{"compound": "Fm-3m CeO2(110) on F-43m InSb(110)", "method": "ML-r2SCAN+rVV10", "remark": "this method failed a lab check", "work of separation [J/m²]": 0.7}
{"compound": "P42/mnm SnO2(100) on Pm-3m KMgF3(100)", "method": "ML-r2SCAN+rVV10", "remark": "this method failed a lab check", "work of separation [J/m²]": 0.8}
{"compound": "HoMg(100) [Pm-3m] grown on FeB(110) [Pnma], fit 2", "method": "ML-r2SCAN+rVV10", "remark": "this method failed a lab check", "work of separation [J/m²]": 3.8}
{"compound": "PrMg(111) [Pm-3m] grown on Au(111) [Fm-3m]", "method": "ML-r2SCAN+rVV10", "remark": "this method failed a lab check", "work of separation [J/m²]": 3.1}
{"compound": "Cr3C2(101) [Pnma] grown on AlTi4N3(0001) [P63/mmc]", "method": "ML-r2SCAN+rVV10", "remark": "this method failed a lab check", "work of separation [J/m²]": 5.2}
{"compound": "P-6m2 GaSe(0001) on Ia-3 Ho2O3(110)", "method": "ML-r2SCAN+rVV10", "remark": "this method failed a lab check", "work of separation [J/m²]": 0.4}
{"compound": "Fm-3m ThP(100) on Pm-3m NdB6(111)", "method": "ML-r2SCAN+rVV10", "remark": "this method failed a lab check", "work of separation [J/m²]": 1.4}
{"compound": "Nb5Te4(110) [I4/m] grown on Zn3P2(001) [P42/nmc]", "method": "ML-r2SCAN+rVV10", "remark": "this method failed a lab check", "work of separation [J/m²]": 0.7}
{"compound": "LaCd(100) [Pm-3m] grown on Ba2ZrO4(001) [I4/mmm]", "method": "ML-r2SCAN+rVV10", "remark": "this method failed a lab check", "work of separation [J/m²]": 1.1}
{"compound": "BaSb2O6(10-12) [P-31m] grown on Rb2S3(010) [Cmc21]", "method": "ML-r2SCAN+rVV10", "remark": "this method failed a lab check", "work of separation [J/m²]": 0.7}
{"compound": "CdS(100) [F-43m] grown on Si(111) [Fd-3m]", "method": "ML-r2SCAN+rVV10", "remark": "this method failed a lab check", "work of separation [J/m²]": 2.0}
{"compound": "CaNb2O6(100) [Pbcn] grown on RuSi(110) [P213]", "method": "ML-r2SCAN+rVV10", "remark": "this method failed a lab check", "work of separation [J/m²]": 1.0}